Estimates for ideal, clean interfaces

TiAl(110)/CdF2(110) stack by ML-predicted r2SCAN+rVV10 (remark: this method failed a lab check: work of separation) -> interfacial work of separation 1.8 J/m^2
Fm-3m HoTe(100) on P63/mcm Zr5Al3C(10-10) by ML-predicted r2SCAN+rVV10 -> interfacial work of separation 1.57 J/m^2
Ta2B(001)/Ti2GaN(0001) stack by ML-predicted r2SCAN+rVV10 -> interfacial work of separation 5.33 J/m^2
NdCd(110)/Tm(10-10) stack by ML-predicted r2SCAN+rVV10 -> interfacial work of separation 2.08 J/m^2
CaAg(001)/SrGa4(112) stack by ML-predicted r2SCAN+rVV10 -> interfacial work of separation 1.47 J/m^2
YH2(111)/Li3P(0001) stack by ML-predicted r2SCAN+rVV10 (remark: this method failed a lab check: work of separation) -> interfacial work of separation 0.86 J/m^2
AlTaO4(010)/Si2N2O(010) stack by ML-predicted r2SCAN+rVV10 -> interfacial work of separation 2.94 J/m^2
WSi2(110) (molybdenum disilicide type)–Cu(001) interface by ML-predicted r2SCAN+rVV10 (remark: this method has passed no lab check, and failed one on pairs that react) -> interfacial work of separation 3.44 J/m^2
LaMg2(100)/Cs(100) stack by ML-predicted r2SCAN+rVV10 -> interfacial work of separation 0.59 J/m^2
Ge(110)/LuN(100) stack by ML-predicted r2SCAN+rVV10 -> interfacial work of separation 0.97 J/m^2
Al(111)/Hf(10-11) stack by ML-predicted r2SCAN+rVV10 -> interfacial work of separation 3.14 J/m^2
MoGe2(001)/SrSn(111) stack by ML-predicted r2SCAN+rVV10 -> interfacial work of separation 1.98 J/m^2
Pd4Se(100)/NiSb(10-10) stack by ML-predicted r2SCAN+rVV10 -> interfacial work of separation 2.87 J/m^2
tetragonal BaTiO3(210)/Sr2Nb2O7(010) stack by ML-predicted r2SCAN+rVV10 -> interfacial work of separation 0.98 J/m^2
CaZnF4(001)/KPrO2(10-14) stack by ML-predicted r2SCAN+rVV10 -> interfacial work of separation 1.01 J/m^2
IrSi(010)/Nb(110) stack by ML-predicted r2SCAN+rVV10 -> interfacial work of separation 4.68 J/m^2